## B3 AlSb(110) on a cubic PbSe(100) substrate, lattice match 2
ML-r2SCAN+rVV10 results
remark: this method failed a lab check
ideal work of separation: 0.51 J/m²

## P6/mmm SrAg5(10-10) on P21/c La2Si2O7(001)
ML-r2SCAN+rVV10 results
remark: this method failed a lab check
ideal work of separation: 1.07 J/m²

## Im-3m V(111) on Pnnm PtO2(010)
ML-r2SCAN+rVV10 results
remark: this method failed a lab check
ideal work of separation: 6.91 J/m²

## orthorhombic Pd3S(001) on a hexagonal ZnS(10-10) [4H polytype] substrate
ML-r2SCAN+rVV10 results
remark: this method failed a lab check
ideal work of separation: 1.36 J/m²

## R-3m Ba3Nb2O8(01-12) on Pm-3m BaSnO3(110)
ML-r2SCAN+rVV10 results
remark: this method failed a lab check
ideal work of separation: 1.48 J/m²

## Fmmm Cs2P3(001) on I4/mmm WSi2(001)
ML-r2SCAN+rVV10 results
remark: this method failed a lab check
ideal work of separation: 0.45 J/m²

## monoclinic SrBiO3(010) on a tetragonal WSi2(110) substrate
ML-r2SCAN+rVV10 results
remark: this method failed a lab check
ideal work of separation: 2.57 J/m²

## trigonal Si3N4(10-10) on an orthorhombic LaRhO3(100) substrate
ML-r2SCAN+rVV10 results
remark: this method failed a lab check
ideal work of separation: 3.33 J/m²

## orthorhombic Pd2B(010) on a rock-salt NbN(100) substrate
ML-r2SCAN+rVV10 results
remark: this method failed a lab check
ideal work of separation: 1.90 J/m²

## cubic TaC(100) on an orthorhombic Sb2Se3(100) substrate
ML-r2SCAN+rVV10 results
remark: this method failed a lab check
ideal work of separation: 0.67 J/m²

## cubic KMgF3(110) on an orthorhombic MgTe2O5(010) substrate
ML-r2SCAN+rVV10 results
remark: this method failed a lab check
ideal work of separation: 0.83 J/m²

## body-centered cubic Na(110) on an orthorhombic Sr3P4(010) substrate
ML-r2SCAN+rVV10 results
remark: this method failed a lab check
ideal work of separation: 0.59 J/m²

## hexagonal Dy(0001) on a monoclinic LuNbO4(010) substrate
ML-r2SCAN+rVV10 results
remark: this method failed a lab check
ideal work of separation: 1.96 J/m²

## rhombohedral KErS2(10-14) on a cubic Si(110) substrate
ML-r2SCAN+rVV10 results
remark: this method failed a lab check
ideal work of separation: 0.79 J/m²

## cubic Pd13Te3(100) on a tetragonal AlInP2(001) [zincblende (100)] substrate
ML-r2SCAN+rVV10 results
remark: this method failed a lab check
ideal work of separation: 2.37 J/m²

## P4/nmm LaCuOSe(101) on Im-3m W(110)
ML-r2SCAN+rVV10 results
remark: this method failed a lab check
ideal work of separation: 2.06 J/m²

## hexagonal Ti2InN(0001) on a cubic NaBr(100) substrate
ML-r2SCAN+rVV10 results
remark: this method failed a lab check
ideal work of separation: 0.58 J/m²

## I4/mmm TiH2(101) on Fm-3m Au(110), fit 2
ML-r2SCAN+rVV10 results
remark: this method failed a lab check
ideal work of separation: 2.14 J/m²

## face-centered cubic Rh(111) on a tetragonal MoO2(100) substrate
ML-r2SCAN+rVV10 results
remark: this method failed a lab check
ideal work of separation: 1.98 J/m²

## orthorhombic Ag3PSe4(110) on a γ-Ca2GeO4(100) substrate
ML-r2SCAN+rVV10 results
remark: this method failed a lab check
ideal work of separation: 0.57 J/m²

## tetragonal TiAl(110) on a tetragonal BiOBr(001) substrate
ML-r2SCAN+rVV10 results
remark: this method failed a lab check
ideal work of separation: 0.50 J/m²

## trigonal Si3N4(10-10) on a hexagonal CuAlO2(10-10) substrate
ML-r2SCAN+rVV10 results
remark: this method failed a lab check
ideal work of separation: 1.76 J/m²

## trigonal Ti2O(0001) on a trigonal HfTe2(0001) substrate
ML-r2SCAN+rVV10 results
remark: this method failed a lab check
ideal work of separation: 1.74 J/m²

## tetragonal Ba2HfS4(001) on an antifluorite Be2C(111) substrate
ML-r2SCAN+rVV10 results
remark: this method failed a lab check
ideal work of separation: 0.49 J/m²